These calculated values have been blurred a little, so none is exact

ZnO, N–vacancy complex (N_{O}–V_{Zn}) by approximate hybrid DFT (HSE06) (remark: N_O–v_Zn can rearrange into a lower defect) -> pair binding energy (energy cost of separating the pair) for Fermi energy at the conduction band edge -0.23 eV
MgO, vacancy–vacancy complex (V_{O}–V_{O}) by approximate hybrid DFT (HSE06) -> pair binding energy (energy cost of separating the pair) for (V_{O}-V_{O})^•• formed from V_{O}^• + V_{O}^• -0.24 eV
anatase TiO2 (I41/amd), Al on Ti's site next to interstitial H by approximate hybrid DFT (HSE06) (remark: the host may rearrange around Al_Ti(+1)) -> pair binding energy (energy cost of separating the pair) for Fermi level at the host's own trapped hole's level -0.21 eV
monoclinic ZrO2, Mg–H complex (Mg_{Zr}–H_{i}) by approximate hybrid DFT (HSE06) -> pair binding energy (energy cost of separating the pair) for Fermi energy at the conduction band edge -0.33 eV
wurtzite GaN (P63mc), P on N's site next to a vacancy of Ga by approximate hybrid DFT (HSE06) (remark: P_N–v_Ga can rearrange into a lower defect) -> pair binding energy (energy cost of separating the pair) for (P_{N}-V_{Ga})′ formed from P_{N}^× + V_{Ga}′ 2.01 eV
rutile SnO2 (P42/mnm, no. 136), Al–N complex (Al_{Sn}–N_{O}) by approximate hybrid DFT (HSE06) -> pair binding energy (energy cost of separating the pair) for (Al_{Sn}-N_{O})′ formed from Al_{Sn}′ + N_{O}^× -0.49 eV
zinc-blende InP (F-43m), C on P's site next to a vacancy of In by approximate hybrid DFT (HSE06) (remark: C_P–v_In can rearrange into a lower defect; v_In can rearrange into a lower defect) -> pair binding energy (energy cost of separating the pair) for (C_{P}-V_{In})′′′ formed from C_{P}′ + V_{In}′′ 0.26 eV
Si, Pt–Si complex (Pt_{Si}–Si_{i}) by approximate hybrid DFT (HSE06) (remark: Pt_Si–Si_i(0) has rearranged away from the named sites) -> pair binding energy (energy cost of separating the pair) for neutral defects 3.49 eV
beta-Ga2O3, F–Zr complex (F_{O}–Zr_{Ga}) by approximate hybrid DFT (HSE06) -> pair binding energy (energy cost of separating the pair) for Fermi level at the host's own trapped hole's level -0.97 eV
tungstenite (WS2) (P63/mmc, no. 194), N–vacancy complex (N_{S}–V_{S}) by approximate hybrid DFT (HSE06) -> pair binding energy (energy cost of separating the pair) for neutral defects 0.63 eV
Ge, As–Bi complex (As_{Ge}–Bi_{Ge}) by approximate hybrid DFT (HSE06) -> pair binding energy (energy cost of separating the pair) for (As_{Ge}-Bi_{Ge})^× formed from As_{Ge}^• + Bi_{Ge}^• + 2 e⁻ 0.63 eV
α-quartz SiO2 (P3221, no. 154), As–vacancy complex (As_{Si}–V_{Si}) by approximate hybrid DFT (HSE06) (remark: As_Si–v_Si(+1) may not be converged) -> pair binding energy (energy cost of separating the pair) for (As_{Si}-V_{Si})^• formed from As_{Si}^• + V_{Si}^× 1.1 eV